Formula  Space group  Functional  Result
RaCu2O3  Cmmm  ML-r2SCAN  α_V/3 at room temperature 11.6 10⁻⁶/K
Ti4NiTe4O4  P4/m  ML-r2SCAN+rVV10, quasi-harmonic to first order  average linear CTE at room temperature (r2SCAN) 14.6 10⁻⁶/K
Ti3Cd3O  Fd-3m  ML-r2SCAN  α_V/3 at room temperature 14.0 10⁻⁶/K
Os2MnSi  Fm-3m  ML-r2SCAN  α_V/3 at room temperature 6.5 10⁻⁶/K
Y2BiScS6  Ibca  ML-r2SCAN, quasi-harmonic to first order  average linear CTE at room temperature (r2SCAN) 8.7 10⁻⁶/K
LiTlY2S4  Cmcm  ML-r2SCAN, quasi-harmonic to first order  average linear CTE at room temperature (r2SCAN) 15.8 10⁻⁶/K
SrBiSbPdRh  Imm2  ML-r2SCAN+rVV10, quasi-harmonic to first order  average linear CTE at room temperature (r2SCAN) 12.6 10⁻⁶/K
Ca2LaTiO6  Pc  ML-r2SCAN+rVV10, quasi-harmonic to first order  average linear CTE at room temperature (r2SCAN) 10.1 10⁻⁶/K
U4MnCo13Ir4  P63/mmc  ML-r2SCAN  α_V/3 at room temperature 11.2 10⁻⁶/K
La4Zn2Al  R-3m  ML-r2SCAN, quasi-harmonic to first order  average linear CTE at room temperature (r2SCAN) 13.6 10⁻⁶/K
Fe2Al3Si  Fd-3m  ML-r2SCAN  α_V/3 at room temperature 11.0 10⁻⁶/K
Ta6Cu16Si7  Fm-3m  ML-r2SCAN  α_V/3 at room temperature 10.2 10⁻⁶/K
LiMnFeO3  Cm  ML-r2SCAN, quasi-harmonic to first order  average linear CTE at room temperature (r2SCAN) 7.7 10⁻⁶/K
Ba2MnSr2As2O2  I4/mmm  ML-r2SCAN  α_V/3 at room temperature 14.6 10⁻⁶/K
MgSnBr6  R-3  ML-r2SCAN, quasi-harmonic to first order  average linear CTE at room temperature (r2SCAN) 25.5 10⁻⁶/K
ErCu6Zn6  Immm  ML-r2SCAN, quasi-harmonic to first order  average linear CTE at room temperature (r2SCAN) 16.8 10⁻⁶/K